Properties predicted by machine learning for materials that may not exist

Within ML-DFT-r2SCAN, FrInP2O7 (space group P2_1/c) is found to have a hydrostatic bulk modulus of 53 GPa.

Within ML-DFT-r2SCAN, Sc2Cu7Ni6 (space group P21/m) is found to have a hydrostatic bulk modulus of 160 GPa.

Within ML-DFT-r2SCAN, Sc3Cu4 (space group I4/mmm) is found to have a hydrostatic bulk modulus of 100 GPa.

Within ML-DFT-r2SCAN, YAuGa2Al4 (space group P4/mmm) is found to have a hydrostatic bulk modulus of 95 GPa.

Within ML-DFT-r2SCAN, La3TiV2Si6As6 (space group P-4m2) is found to have a hydrostatic bulk modulus of 96 GPa.

Within ML-DFT-r2SCAN, Fe2Ni2Ir2ZnHf (space group P-4m2) is found to have a hydrostatic bulk modulus of 207 GPa.

Sb2ZnCo4 (space group C2/m) was studied in ML-DFT-r2SCAN, where its hydrostatic bulk modulus equals 93 GPa.

CsHg2Tl6 (space group Fmmm) was studied in ML-DFT-r2SCAN, where its hydrostatic bulk modulus equals 20 GPa.

Within ML-DFT-r2SCAN, Ti3AgMg3Ge2 (space group Pm) is found to have a hydrostatic bulk modulus of 87 GPa.

Within ML-DFT-r2SCAN, Zn2Ag3 (space group I4/mmm) is found to have a hydrostatic bulk modulus of 104 GPa.

Within ML-DFT-r2SCAN, Zr13Al2In6Ni2 (space group I422) is found to have a hydrostatic bulk modulus of 109 GPa.

Within ML-DFT-r2SCAN, La12Co6Sn (space group Im-3) is found to have a hydrostatic bulk modulus of 38 GPa.

AgMgIn2Te4 (space group Fmm2) was studied in ML-r2SCAN+rVV10, where its hydrostatic bulk modulus equals 35 GPa.

Zr2TiMoIr2 (space group R-3m) was studied in ML-DFT-r2SCAN, where its hydrostatic bulk modulus equals 205 GPa.

Ti2In3Ga3Ag (space group P-62m) was studied in ML-DFT-r2SCAN, where its hydrostatic bulk modulus equals 86 GPa.

Within ML-DFT-r2SCAN, La2CoAgB (space group P4/mmm) is found to have a hydrostatic bulk modulus of 71 GPa.

LaMg2 (space group P6/mmm) was studied in ML-DFT-r2SCAN, where its hydrostatic bulk modulus equals 34 GPa.

Ti12Zn6Fe3Sb2W (space group P-62m) was studied in ML-r2SCAN+rVV10, where its hydrostatic bulk modulus equals 120 GPa.

Within ML-r2SCAN+rVV10, C5H9N2O8Ho (space group C222_1) is found to have a hydrostatic bulk modulus of 42 GPa.

Within ML-DFT-r2SCAN, KBiS2 (space group R-3m) is found to have a hydrostatic bulk modulus of 44 GPa.

Mg2RhNi (space group Fm-3m) was studied in ML-DFT-r2SCAN, where its hydrostatic bulk modulus equals 113 GPa.

TaNi9Ir2 (space group P4/mmm) was studied in ML-DFT-r2SCAN, where its hydrostatic bulk modulus equals 240 GPa.

Within ML-DFT-r2SCAN, CaY2SbTe6 (space group P42/mmc) is found to have a hydrostatic bulk modulus of 48 GPa.

Ti2Pd2Cu2GaIn (space group P-4m2) was studied in ML-DFT-r2SCAN, where its hydrostatic bulk modulus equals 154 GPa.